Estimates, from a fitted model

Columns: ML-estimated total thermal conductivity [W m⁻¹ K⁻¹]; ML-estimated Young modulus [GPa]; ML-estimated incompressibility [GPa]; ML-estimated formation enthalpy [eV/atom]; ML-estimated highest zone-centre phonon frequency [cm⁻¹]
ZnAl: 142 86 78 -0.06 240
KLiP: 2.27 37.9 25.7 -0.62 500
PdS4Te2: 2.52 32.0 22.4 -0.12 400
Cd10Sb8Si: 1.22 44.6 45.2 -0.08 270
Zr0.6Ti0.4CoSb: 12.1 196 132 -0.72 270
In4PAs3 (F-43m): 12.8 74 61 -0.31 300
Ag2Al2Se3S: 0.58 51 59 -0.77 420
As4Cs8Zr: 0.441 17.0 16.3 -0.65 230
SrH4SeO6: 1.07 39.7 36.3 -1.47 2500
Mn0.7Hf0.3Al2: 16.8 196 120 -0.32 390
BiRbTe2: 0.68 38.9 27.6 -0.61 130
BiCsOTe (P4/nmm): 0.72 31.7 25.2 -1.04 520
AgEr2K3P4S15: 0.80 32.3 25.0 -1.05 580
Se4Zn3: 2.25 62 48.5 -0.67 240
Fe5S12Sm3: 2.31 76 61 -1.24 380
Cs2O12Te3Zn2: 2.00 98 78 -1.49 850